Surrogate-model predictions

* NaCl(100) covered by CuInSe₂(101): ML-predicted r2SCAN+rVV10 work of separation 0.2 J m-2
* Rb₂PtS₂(011) covered by Rb₂PbCl₆(111): ML-predicted r2SCAN+rVV10 work of separation 0.6 J m-2
* BaS₃(001) covered by SrZrN₂(10-14): ML-predicted r2SCAN+rVV10 work of separation 0.9 J m-2
* Ba₅Ta₄O₁₅(0001) covered by HfIr₃(111): ML-predicted r2SCAN+rVV10 (remark: this method failed a lab check: work of separation) work of separation 1.3 J m-2
* CaCN₂(01-12) covered by ThTe(100): ML-predicted r2SCAN+rVV10 (remark: this method failed a lab check: work of separation) work of separation 0.9 J m-2
* trigonal GeO₂(10-11) covered by BaSnF₆(01-12): ML-predicted r2SCAN+rVV10 work of separation 1.1 J m-2
* SrCuAs(0001) covered by Pd(100): ML-predicted r2SCAN+rVV10 (remark: this method failed a lab check: work of separation) work of separation 1.4 J m-2
* TbZn(111) covered by HoHg(111): ML-predicted r2SCAN+rVV10 work of separation 2.9 J m-2
* body-centered cubic W(111) covered by TiRu(100): ML-predicted r2SCAN+rVV10 work of separation 5.1 J m-2
* hexagonal Co(0001) covered by RuB₂(100): ML-predicted r2SCAN+rVV10 work of separation 4.6 J m-2
* P63/mmc Ti(0001) on P213 PtAl(110): ML-predicted r2SCAN+rVV10 work of separation 4.6 J m-2
* LaLuO₃(001) covered by TbZn(110): ML-predicted r2SCAN+rVV10 (remark: this method failed a lab check: work of separation) work of separation 1.8 J m-2
* La₂GeI₂(0001) covered by CuS(0001): ML-predicted r2SCAN+rVV10 (remark: this method failed a lab check: work of separation) work of separation 0.3 J m-2
* ScB₂(11-20) covered by Hf(10-10): ML-predicted r2SCAN+rVV10 work of separation 4.1 J m-2
* trigonal La₂O₃(0001) covered by HoHg(110): ML-predicted r2SCAN+rVV10 (remark: this method failed a lab check: work of separation) work of separation 1.4 J m-2
* AgAlO₂(10-10) covered by AgCoO₂(10-10): ML-predicted r2SCAN+rVV10 work of separation 2.7 J m-2
* Co₂Al₉(011) covered by Pb(111): ML-predicted r2SCAN+rVV10 work of separation 1.6 J m-2
* R-3m PdCoO2(01-12) on F-43m BeS(110): ML-predicted r2SCAN+rVV10 (remark: this method failed a lab check: work of separation) work of separation 0.7 J m-2
* Na₂O(111) (antifluorite type)/V(110) interface: ML-predicted r2SCAN+rVV10 (remark: this method failed a lab check: a work of adhesion's change between two substrates) work of separation 0.4 J m-2
* NdCd(110) covered by Co₂MnGe(110): ML-predicted r2SCAN+rVV10 work of separation 3 J m-2
* Sr₂In₂O₅(100) covered by PbF₂(110): ML-predicted r2SCAN+rVV10 work of separation 1.7 J m-2
* HfW₂(111) covered by Mo₂C(010): ML-predicted r2SCAN+rVV10 work of separation 5.5 J m-2
* cubic HfO₂(110) covered by MgS(100): ML-predicted r2SCAN+rVV10 work of separation 1 J m-2
* P63/mcm Zr5Si3(10-10) on Fd-3m ZrMo2(110): ML-predicted r2SCAN+rVV10 work of separation 5.3 J m-2
* Fm-3m Co2MnSi(110) on I4/m Ti4O5(101): ML-predicted r2SCAN+rVV10 work of separation 3.1 J m-2
* GaO₂H(100) covered by tetragonal YSi₂(001): ML-predicted r2SCAN+rVV10 (remark: this method failed a lab check: work of separation) work of separation 0.4 J m-2
* SiGe(110) covered by MnAs(10-10): ML-predicted r2SCAN+rVV10 (remark: this method failed a lab check: work of separation) work of separation 2 J m-2
* Tm(0001) covered by Nb₂AlC(10-10): ML-predicted r2SCAN+rVV10 work of separation 2.8 J m-2
* P-43m Cu3TaSe4(100) on I41/a BaMoO4(001): ML-predicted r2SCAN+rVV10 work of separation 0.7 J m-2
* ScB₂(11-20) covered by WC(10-10): ML-predicted r2SCAN+rVV10 work of separation 4.3 J m-2
* GaSb(110) covered by hexagonal Co(10-11): ML-predicted r2SCAN+rVV10 (remark: this method failed a lab check: work of separation) work of separation 2.1 J m-2
* Pm-3m ScPt(110) on Fd-3m ZrMo2(110): ML-predicted r2SCAN+rVV10 work of separation 3.4 J m-2